Learned estimates of DFT results for materials that may not exist (not first-principles results)

compound  space group  method  result
intermetallic Ca2Pt3AuCo4  P-4m2  ML-r²SCAN  interband ε2 (1.25 eV) 32
monoclinic chromic chloride  -  ML-HSE06  refractive index 1.9
Pt3Sn(111) on V-ended V2AlC(0001) (211 MAX structure)  -  ML-r2SCAN+rVV10  spacing 2.2 Å
RuFe5  Cmmm  ML-r²SCAN  elastic constant (C11) 268 GPa